## H in Ru at 900 K
ML-r²SCAN results
Gibbs free energy of grain boundary segregation: -0.48 eV

## zirconium in platinum at 500 K
ML-r²SCAN results
Gibbs free energy of grain boundary segregation: -0.21 eV

## silicon in nickel at 800 K
ML-r²SCAN results
Gibbs free energy of grain boundary segregation: -0.39 eV

## yttrium in copper at 400 K
ML-r²SCAN results
Gibbs free energy of grain boundary segregation: -1.47 eV

## scandium in aluminum at 900 K
ML-r²SCAN results
Gibbs free energy of grain boundary segregation: -0.36 eV

## platinum in titanium at 700 K
ML-r²SCAN results
Gibbs free energy of grain boundary segregation: -0.42 eV

## gold in copper at 900 K
ML-r²SCAN results
Gibbs free energy of grain boundary segregation: -0.32 eV

## aluminum in palladium at 750 K
ML-r²SCAN results
Gibbs free energy of grain boundary segregation: -0.16 eV